formula, space group, functional, remark, result
amorphous Mg40As40Sr20 oxide, -, ML-r²SCAN, a learned potential made the glass, estimated gap with tail states 3.66 eV
TiSn2O6, Cmmm, ML-r2SCAN+U+rVV10, -, bulk modulus 219 GPa
Mn3NiP3Pd2, P4/nmm, ML-r²SCAN, -, bulk modulus 120 GPa
La3Fe8SiN10 (101) surface, P4/nmm, ML-r²SCAN, -, surface energy 1.44 J/m²